# Neural-network predictions for materials that may not exist

SrPdIn2Si (I4mm), (112)-oriented surface | an ML model of the study of adsorption in HSE06+D4 (starting from r2SCAN's structures) | adsorption energy of N by HSE06+D4 0.11 eV
Y4Nb4Co3Cu (P-6), (10-10)-oriented surface | ML-RPBE | adsorption energy of O by RPBE -3.00 eV
Y6Pd5 (Immm), (011)-oriented surface | ML-RPBE | adsorption energy of H by RPBE -0.67 eV
FeAlNi (I4mm), (116)-oriented surface | ML-RPBE | adsorption energy of N by RPBE -0.54 eV